Machine-learning estimates for real and hypothetical materials (not calculations)

a-S60Ge18Ga14Si8; ML-r2SCAN+D3 (remark: a learned potential made the glass); ΔEf -0.47 eV/atom
a-La2O3-TeO2-MgO-Al2O3 (molar ratio 25.2:42.2:21.8:10.9); ML-r²SCAN (remark: a learned potential made the glass); ΔEf -2.67 eV/atom
amorphous Si41Mg33Al26 oxide; ML-r²SCAN (remark: a learned potential made the glass); ΔEf -2.98 eV/atom
a-Si0.58Mg0.42O1.21N0.25; ML-r²SCAN (remark: a learned potential made the glass); ΔEf -2.57 eV/atom
a-MgO-SnO2-Al2O3 (molar ratio 75.7:16.2:8.1); ML-r²SCAN (remark: a learned potential made the glass); ΔEf -2.65 eV/atom
a-Se58Ge22Si20; ML-r2SCAN+D3 (remark: a learned potential made the glass); ΔEf -0.26 eV/atom
a-Se57Sb24Si10As9; ML-r2SCAN+D3 (remark: a learned potential made the glass); ΔEf -0.21 eV/atom
amorphous As39Ga5S36Te20; ML-r2SCAN+D3 (remark: a learned potential made the glass); ΔEf -0.06 eV/atom
a-SiO2-La2O3-Y2O3 (molar ratio 81.7:10.7:7.7); ML-r²SCAN (remark: a learned potential made the glass); ΔEf -3.18 eV/atom
a-Ge50S31Ga16As3; ML-r2SCAN+D3 (remark: a learned potential made the glass); ΔEf -0.22 eV/atom
amorphous Si87Mg13 oxynitride with 9% N; ML-r²SCAN (remark: a learned potential made the glass); ΔEf -2.71 eV/atom
a-Sb10Si10Te80; ML-r2SCAN+D3 (remark: a learned potential made the glass); ΔEf 0.06 eV/atom
a-Al2O3-SiO2-TiO2-Y2O3 (molar ratio 34:28.4:29.8:7.8); ML-r²SCAN (remark: a learned potential made the glass); ΔEf -3.16 eV/atom
a-Te75Si13Ge12; ML-r2SCAN+D3 (remark: a learned potential made the glass); ΔEf 0.06 eV/atom
a-Te73Sb23Se4; ML-r2SCAN+D3 (remark: a learned potential made the glass); ΔEf 0.04 eV/atom
a-SrO-SiO2-TiO2 (molar ratio 47:36:17); ML-r²SCAN (remark: a learned potential made the glass); ΔEf -3.21 eV/atom
a-As76Si24; ML-r2SCAN+D3 (remark: a learned potential made the glass); ΔEf -0.12 eV/atom
a-Ta0.59Si0.36Y0.05O2.07N0.13; ML-r²SCAN (remark: a learned potential made the glass); ΔEf -2.84 eV/atom
a-Te36As32Se16Ge10Sb6; ML-r2SCAN+D3 (remark: a learned potential made the glass); ΔEf 0.05 eV/atom
amorphous Mg58Ti22La10Si10 oxide; ML-r²SCAN (remark: a learned potential made the glass); ΔEf -3.05 eV/atom
amorphous Sb11Si9S80; ML-r2SCAN+D3 (remark: a learned potential made the glass); ΔEf -0.16 eV/atom
a-Si0.68Al0.32O1.29N0.36; ML-r²SCAN (remark: a learned potential made the glass); ΔEf -2.49 eV/atom
amorphous Ga9Ge8Se83; ML-r2SCAN+D3 (remark: a learned potential made the glass); ΔEf -0.12 eV/atom
a-Te74As10Sb10Ga6; ML-r2SCAN+D3 (remark: a learned potential made the glass); ΔEf 0.03 eV/atom
amorphous Sc45As34Ti21 oxide; ML-r²SCAN (remark: a learned potential made the glass); ΔEf -2.85 eV/atom
a-La0.52Si0.38Ti0.1O0.89N0.57; ML-r²SCAN (remark: a learned potential made the glass); ΔEf -2.59 eV/atom
a-Si0.67Al0.33O1.27N0.38; ML-r²SCAN (remark: a learned potential made the glass); ΔEf -2.47 eV/atom
a-Ge45Te42Si13; ML-r2SCAN+D3 (remark: a learned potential made the glass); ΔEf 0.08 eV/atom
amorphous Sb16Si4Te56Se24; ML-r2SCAN+D3 (remark: a learned potential made the glass); ΔEf -0.02 eV/atom
a-S69As17Ge8Si6; ML-r2SCAN+D3 (remark: a learned potential made the glass); ΔEf -0.20 eV/atom
a-Se65Te16Sb15Ga4; ML-r2SCAN+D3 (remark: a learned potential made the glass); ΔEf -0.06 eV/atom
a-Sr0.56Si0.41Ti0.03O0.93N0.34; ML-r²SCAN (remark: a learned potential made the glass); ΔEf -2.63 eV/atom